# Machine-learning estimates for possibly hypothetical materials

compound & functional & density ρ [g/cm^3] \\
\hline
amorphous Al56Ga44 oxide & an ML model of a learned potential & 3.6 \\
amorphous Si55Mg45 oxynitride with 10% N & an ML model of a learned potential & 2.6 \\
non-crystalline Ge-Se-Te (38 at.% Se and 7 at.% Te, balance Ge) & an ML model of a learned potential & 4.8 \\
amorphous Sb58Ti26Y16 oxide & an ML model of a learned potential & 4.6 \\
non-crystalline Te-Ge-As-Si-Se (22 at.% Ge, 16 at.% As, 10 at.% Si and 9 at.% Se, balance Te) & an ML model of a learned potential & 4.8 \\
non-crystalline germanium magnesium scandium oxide (Mg/(Ge+Mg+Sc) = 0.31, Sc/(Ge+Mg+Sc) = 0.16) & an ML model of a learned potential & 3.6 \\
non-crystalline S-Ge-Mg (32 at.% Ge and 24 at.% Mg, balance S) & an ML model of a learned potential & 3.2 \\
non-crystalline Ga-Si-Te-Se (25 at.% Si, 24 at.% Te and 20 at.% Se, balance Ga) & an ML model of a learned potential & 4.4 \\
non-crystalline silicon strontium scandium oxide (Sr/(Si+Sr+Sc) = 0.37, Sc/(Si+Sr+Sc) = 0.1) & an ML model of a learned potential & 3.4 \\
non-crystalline SiTaLaON (21.1 at.% Si, 9 at.% Ta, 4.5 at.% La, 52.9 at.% O and 12.4 at.% N) & an ML model of a learned potential & 4.4 \\
amorphous Se18Sb21Ga11Te50 & an ML model of a learned potential & 5.6 \\
non-crystalline SiScTaON (29.5 at.% Si, 3.1 at.% Sc, 2.1 at.% Ta, 58.1 at.% O and 7.2 at.% N) & an ML model of a learned potential & 2.7 \\
melt-quenched amorphous SiTaYO$_{x}$ (Si:Ta:Y = 88:8:4) & an ML model of a learned potential & 2.7 \\
non-crystalline Te-Sb (14 at.% Sb, balance Te) & an ML model of a learned potential & 6.0 \\
non-crystalline aluminum silicon yttrium oxide (Si/(Al+Si+Y) = 0.24, Y/(Al+Si+Y) = 0.08) & an ML model of a learned potential & 3.0 \\
non-crystalline Te-Ga (19 at.% Ga, balance Te) & an ML model of a learned potential & 5.5 \\
non-crystalline Se-Si (23 at.% Si, balance Se) & an ML model of a learned potential & 3.4 \\
non-crystalline Te-Si-S (18 at.% Si and 5 at.% S, balance Te) & an ML model of a learned potential & 4.8 \\
non-crystalline Se-Si (14 at.% Si, balance Se) & an ML model of a learned potential & 3.7 \\
amorphous As88Tc12 oxynitride with 22% N & an ML model of a learned potential & 4.0 \\
amorphous Sb14As16S5Se65 & an ML model of a learned potential & 4.5 \\
non-crystalline SiSrScON (20.2 at.% Si, 10.7 at.% Sr, 10.3 at.% Sc, 42.9 at.% O and 15.9 at.% N) & an ML model of a learned potential & 3.5 \\
non-crystalline Se-Sb-Te (25 at.% Sb and 6 at.% Te, balance Se) & an ML model of a learned potential & 5.0 \\
non-crystalline aluminum silicon scandium oxide (Si/(Al+Si+Sc) = 0.29, Sc/(Al+Si+Sc) = 0.25) & an ML model of a learned potential & 2.9 \\
non-crystalline As-S-Ga (42 at.% S and 13 at.% Ga, balance As) & an ML model of a learned potential & 3.6 \\
non-crystalline TeYAlON (19.9 at.% Te, 16.8 at.% Y, 2.3 at.% Al, 46.4 at.% O and 14.7 at.% N) & an ML model of a learned potential & 5.0 \\
amorphous Sb31Ge12Se34Te23 & an ML model of a learned potential & 5.3 \\
amorphous Mg54Si46 oxide & an ML model of a learned potential & 2.7 \\
non-crystalline S-Ge-Se-Si (8 at.% Ge, 8 at.% Se and 2 at.% Si, balance S) & an ML model of a learned potential & 2.2 \\
non-crystalline silicon yttrium tantalum oxide (Y/(Si+Y+Ta) = 0.27, Ta/(Si+Y+Ta) = 0.05) & an ML model of a learned potential & 3.3 \\
non-crystalline Se-As-Ge-Si (18 at.% As, 13 at.% Ge and 6 at.% Si, balance Se) & an ML model of a learned potential & 3.9 \\
non-crystalline aluminum silicon tantalum oxide (Si/(Al+Si+Ta) = 0.4, Ta/(Al+Si+Ta) = 0.11) & an ML model of a learned potential & 3.1 \\